Estimated by a model fitted to DFT

{"formula": "I-42d ZnGeAs2(110) on P-3m1 Hf2N2S(0001)", "xc": "ML-predicted r²SCAN+rVV10", "work of separation per unit area [J/m²]": 0.65}
{"formula": "PdS(110) [P4₂/m]/BaH₂(011) [Pnma] stack", "xc": "ML-predicted r²SCAN+rVV10", "work of separation per unit area [J/m²]": 1.59}
{"formula": "Cu(110) [Fm3̄m]/LiTa₃O₈(110) [C2/c] stack", "xc": "ML-predicted r²SCAN+rVV10", "remark": "this method failed a lab check: work of separation", "work of separation per unit area [J/m²]": 0.79}
{"formula": "Nb₅B₆(010) [Cmmm]/SrBr₂(001) [P4/n] stack", "xc": "ML-predicted r²SCAN+rVV10", "remark": "this method failed a lab check: work of separation", "work of separation per unit area [J/m²]": 0.86}
{"formula": "CaF₂(110) [Fm3̄m]/K₂PtCl₆(110) [Fm3̄m] stack", "xc": "ML-predicted r²SCAN+rVV10", "work of separation per unit area [J/m²]": 0.22}
{"formula": "CoSn₂(100) [I4/mcm]/TiGe₂(111) [Fddd] stack", "xc": "ML-predicted r²SCAN+rVV10", "work of separation per unit area [J/m²]": 1.6}
{"formula": "Hf(101̄0) [P6₃/mmc]/SnTe(110) [Fm3̄m] stack", "xc": "ML-predicted r²SCAN+rVV10", "remark": "this method failed a lab check: work of separation", "work of separation per unit area [J/m²]": 2.17}
{"formula": "Co₂MnGa(110) [Fm3̄m]/TiTe₂(0001) [P3̄m1] stack", "xc": "ML-predicted r²SCAN+rVV10", "work of separation per unit area [J/m²]": 1.24}